Surrogate-model predictions

## V3Ge (110) (Pm-3n) deposited on Al (110) (Fm-3m)
estimated r2SCAN+rVV10 results
W_sep: 4.53 J m-2

## K (100) (Im-3m) deposited on TaB2 (0001) (P6/mmm)
estimated r2SCAN+rVV10 results
W_sep: 1.53 J m-2

## Ru (10-10) (P63/mmc) deposited on Cs2Se3 (010) (Cmc21)
estimated r2SCAN+rVV10 results
remark: this method failed a lab check: work of separation
W_sep: 1.52 J m-2

## VIr3 (111) (Pm-3m) deposited on MgO2H2 (0001) (P-3m1)
estimated r2SCAN+rVV10 results
remark: this method failed a lab check: work of separation
W_sep: 0.55 J m-2